Learned estimates of DFT results for known or invented materials.

We ran ML-HSE06 with spin–orbit coupling on the GaSb/GaAs₀.₅₆₂₅P₀.₄₃₇₅ heterojunction (substrate: Ge(110)) (remark: this method failed a lab check) and found that its hole barrier from the first layer into the second is 1.33 eV.

When P-3m1 SnS2(0001) on F-43m BeTe(110) is calculated with ML-r2SCAN+rVV10 (remark: this method failed a lab check), the work of separation is 0.17 J/m².

We ran ML-r2SCAN+rVV10 with HSE06 band edges on Fd-3m YPt2(111) on C2/c Nb2O5(100) (remark: this method failed a lab check) and found that its electron barrier is 0.27 eV.

We ran ML-r2SCAN on a neutral O vacancy defect (Vac_O) in Cs2 In1 O3 Rb1 in C2/m (O-rich chemical potentials) and found that its formation energy is 3.40 eV.

We ran ML-r2SCAN on the (1 0 0) face of La1 O5 Tc1 in Cc and found that its surface energy is 0.33 J/m².

When Si2H4Pb8Se3O19 in Cmcm is calculated with ML-r2SCAN+rVV10, the mean electron effective mass is 0.83 electron masses.

We ran ML-r2SCAN on Ti₃SiC₂/InAlAs₂ (110) and found that its interface energy is -0.55 J/m².

We ran ML-r2SCAN+rVV10 with HSE06 band edges on Zn (0001) on a SiO₂ (110) (rutile type) substrate and found that its electron barrier is 2.50 eV.

We ran ML-HSE06 on a learned potential's paths on Th migration by the interstitial mechanism in BaTh(PO4)2 in C2/c (charge: 2, path: the easiest) and found that its migration barrier is 2.14 eV.

When the (112) surface of LaAu2Al2 in P4/nmm is calculated with ML-r2SCAN, the surface energy is 1.19 J/m².

When In5 Nb6 W1 in Immm is calculated with ML-r2SCAN, the bulk modulus is 144 GPa.

We ran ML-r2SCAN+rVV10 on amorphous Zr75Pb25 oxide (remark: a learned potential made the glass) and found that its formation energy is -3.20 eV/atom.

When a ZrTe₂ (0001) [P3̄m1] contact to Si (111) [Fd3̄m] is calculated with ML-r2SCAN+rVV10 with HSE06 band edges (remark: this method failed a lab check), the electron barrier is 0.44 eV.

We ran ML-r2SCAN on PdSn/4H-SiC (0001) and found that its interface energy is 1.68 J/m².

When amorphous Sb41Ge16Se43 is calculated with ML-r2SCAN+rVV10 (remark: a learned potential made the glass), the density is 5.30 g/cm³.

When Be1 Ge1 Hf1 in P6/mmm is calculated with ML-r2SCAN, the plasma energy in r2SCAN is 2.70 eV.